Estimates for ideal, clean interfaces

Task: estimate the ML-estimated r2SCAN+rVV10 result for a cubic ThN(100)/tetragonal Zr2Ni(110) junction.
Answer: ideal work of separation (W_sep) 2.4 J/m^2

Q: What does ML-estimated r2SCAN+rVV10 give for a cubic SrTl(111)/orthorhombic CaAg(001) junction?
A: The ideal work of separation (W_sep) is 1.4 J/m^2.

Task: estimate the ML-estimated r2SCAN+rVV10 result for a fcc Co(100)/β′-TaRu(101) junction.
Answer: ideal work of separation (W_sep) 5 J/m^2

Task: estimate the ML-estimated r2SCAN+rVV10 result for Zn(0001) on TiAl-ended Ti3AlN(001) (antiperovskite structure) (remark: this method has passed no lab check, and failed one on pairs that react).
Answer: separation work 2.1 J/m^2

Task: estimate the ML-estimated r2SCAN+rVV10 result for a SiO2(001) [P41212]/cubic RbCaF3(100) junction.
Answer: ideal work of separation (W_sep) 1.4 J/m^2

Task: estimate the ML-estimated r2SCAN+rVV10 result for a hexagonal Ti2AlC(0001)/B2 TiTc(110) junction.
Answer: ideal work of separation (W_sep) 4.8 J/m^2

Q: What does ML-estimated r2SCAN+rVV10 give for a C15 HfMo2(111)/L12 VIr3(100) junction?
A: The ideal work of separation (W_sep) is 6.2 J/m^2.

Task: estimate the ML-estimated r2SCAN+rVV10 result for an orthorhombic SrNbO3(101)/tetragonal HfO2(001) junction (remark: this method failed a lab check: work of separation).
Answer: ideal work of separation (W_sep) 1.5 J/m^2

Task: estimate the ML-estimated r2SCAN+rVV10 result for a tetragonal Sr2Nb5O9(001)/L12 HfIr3(100) junction.
Answer: ideal work of separation (W_sep) 2.3 J/m^2

Task: estimate the ML-estimated r2SCAN+rVV10 result for a trigonal Ni2In3(01-11)/hexagonal VB2(10-12) junction.
Answer: ideal work of separation (W_sep) 3.1 J/m^2

Task: estimate the ML-estimated r2SCAN+rVV10 result for a B2 TbMg(111)/cubic Pd13Te3(111) junction.
Answer: ideal work of separation (W_sep) 3.9 J/m^2

Q: What does ML-estimated r2SCAN+rVV10 give for a cubic BeS(100)/cubic C(100) junction?
A: The ideal work of separation (W_sep) is 1.8 J/m^2.

Q: What does ML-estimated r2SCAN+rVV10 give for corundum-type Ga2O3(0001) with an Ag(111) overlayer (remark: this method failed a lab check: a work of adhesion's change between two substrates)?
A: The separation work is 1 J/m^2.

Task: estimate the ML-estimated r2SCAN+rVV10 result for a β-KBiS2(10-14)/cubic NaCl(110) junction.
Answer: ideal work of separation (W_sep) 0.4 J/m^2

Q: What does ML-estimated r2SCAN+rVV10 give for a body-centered tetragonal In(101)/stannite Ag2ZnSnS4(103) junction (remark: this method failed a lab check: work of separation)?
A: The ideal work of separation (W_sep) is 0.9 J/m^2.

Q: What does ML-estimated r2SCAN+rVV10 give for Pm-3m CuAu3(111) on Pcca BiGaO3(010) (remark: this method failed a lab check: work of separation)?
A: The ideal work of separation (W_sep) is 0.5 J/m^2.

Q: What does ML-estimated r2SCAN+rVV10 give for Pnma BaCO3(100) on P63/mmc Na3Sb(0001)?
A: The ideal work of separation (W_sep) is 0.8 J/m^2.

Q: What does ML-estimated r2SCAN+rVV10 give for a tetragonal TiAl3(001)/hexagonal Mg(10-11) junction?
A: The ideal work of separation (W_sep) is 2.1 J/m^2.

Q: What does ML-estimated r2SCAN+rVV10 give for a cubic ScPt3(100)/cubic ScAuSn(100) junction (remark: this method failed a lab check: work of separation)?
A: The ideal work of separation (W_sep) is 3.3 J/m^2.

Q: What does ML-estimated r2SCAN+rVV10 give for Fd-3m La2Hf2O7(110) on P-43m Cu3TaSe4(110)?
A: The ideal work of separation (W_sep) is 0.7 J/m^2.

Task: estimate the ML-estimated r2SCAN+rVV10 result for P63/mmc Sr(0001) on Pm-3m HfIr3(111).
Answer: ideal work of separation (W_sep) 2.5 J/m^2

Q: What does ML-estimated r2SCAN+rVV10 give for a tetragonal CdAs2(100)/rhombohedral InBO3(10-14) junction?
A: The ideal work of separation (W_sep) is 0.8 J/m^2.

Task: estimate the ML-estimated r2SCAN+rVV10 result for Cmcm YGe3(010) on P4/mmm Sr2Nb5O9(001).
Answer: ideal work of separation (W_sep) 1.8 J/m^2

Q: What does ML-estimated r2SCAN+rVV10 give for an orthorhombic VB(111)/fcc Al(111) junction?
A: The ideal work of separation (W_sep) is 3.2 J/m^2.